Estimates from a network trained on simulations for materials that may not exist:

When Cs$_2$PbTe$_2$ (space group P2$_1$/c) is calculated with ML-r2SCAN meta-GGA, the electronic dielectric permittivity ε$_{el}$ (r2SCAN meta-GGA) is 5.38.
When IrSi (space group P2$_1$3) is calculated with ML-r2SCAN meta-GGA, the electronic dielectric permittivity ε$_{el}$ (r2SCAN meta-GGA) is 22.1.
When Sr$_5$W$_3$O$_{14}$ (space group Cc) is calculated with ML-r2SCAN meta-GGA, the electronic dielectric permittivity ε$_{el}$ (r2SCAN meta-GGA) is 4.22.
We ran ML-HSE06 hybrid DFT on Ca$_{10}$(PO$_4$)$_6$Te (space group P$\bar{3}$) and found that its electronic contribution to the dielectric constant is 2.97.
When Ca$_2$CrTaO$_6$ (space group P2$_1$/m) is calculated with ML-HSE06 hybrid DFT, the electronic contribution to the dielectric constant is 4.45.
We ran ML-r2SCAN meta-GGA on K$_6$BeTe$_4$ (space group P6$_3$mc) and found that its electronic dielectric permittivity ε$_{el}$ (r2SCAN meta-GGA) is 3.85.
When GeZr$_3$O$_8$ (space group P3$_2$21) is calculated with ML-HSE06, on the structure from r2SCAN, the electronic contribution to the relative permittivity at the HSE06 level is 4.27.
We ran ML-r2SCAN+U and HSE06 on ZnMoMnO$_6$ (space group R$\bar{3}$m) and found that its electronic contribution to the dielectric constant is 5.75.
When Tl$_3$NbSe$_2$S$_2$ (space group Fmm2) is calculated with ML-r2SCAN and r2SCAN+rVV10, the electronic contribution to the dielectric constant is 7.28.
When Cd$_2$La$_2$O$_5$ (space group Cmcm) is calculated with ML-HSE06 hybrid DFT, the electronic contribution to the dielectric constant is 4.28.
When MoTiCa2O6 (space group #14) is calculated with ML-r2SCAN+U and HSE06, the electronic contribution to the dielectric constant is 5.76.
We ran ML-r2SCAN meta-GGA on C$_{14}$H$_{12}$F$_2$N$_6$O$_2$S (space group P$\bar{1}$) and found that its electronic dielectric permittivity ε$_{el}$ (r2SCAN meta-GGA) is 2.88.
When Ag$_2$MgTiSe$_4$ (space group I$\bar{4}$) is calculated with ML-r2SCAN and r2SCAN+rVV10, the electronic contribution to the dielectric constant is 7.31.
When ZnWO4 (space group P2/c) is calculated with ML-r2SCAN meta-GGA, the electronic contribution to the dielectric constant is 4.89.
We ran ML-r2SCAN meta-GGA on BeSiP$_2$ (space group Pna2$_1$) and found that its electronic contribution to the dielectric constant is 8.7.
We ran ML-HSE06 hybrid DFT on DySAt (space group Pmmn) and found that its electronic contribution to the dielectric constant is 4.83.
When Sr$_2$TmRuO$_6$ (space group P222$_1$) is calculated with ML-r2SCAN and HSE06, the electronic contribution to the dielectric constant is 4.75.
When Cu$_2$Sc$_2$O$_5$ (space group P2$_1$/m) is calculated with ML-HSE06 hybrid DFT, the electronic contribution to the dielectric constant is 4.53.
We ran ML-HSE06 hybrid DFT on HfZr$_2$Pb$_3$O$_9$ (space group Pnma) and found that its electronic contribution to the dielectric constant is 5.30.
We ran ML-HSE06 hybrid DFT on La$_3$CrWO$_6$Se$_3$ (space group P6$_3$/m) and found that its electronic contribution to the dielectric constant is 6.40.
We ran ML-HSE06 hybrid DFT on nickel(III) phosphate (space group P21) and found that its electronic contribution to the dielectric constant is 3.42.
When Rb$_4$Mn$_2$Cr$_4$SiHg$_2$O$_{21}$ (space group C2/c) is calculated with ML-HSE06 hybrid DFT, the electronic contribution to the dielectric constant is 3.35.
We ran ML-HSE06 hybrid DFT on Li3Ga7Sn3Ge3N16 (space group P63) and found that its electronic contribution to the dielectric constant is 5.16.
We ran ML-HSE06 hybrid DFT on KBa$_2$Nb$_3$O$_{10}$ (space group P4/mmm) and found that its electronic contribution to the dielectric constant is 4.23.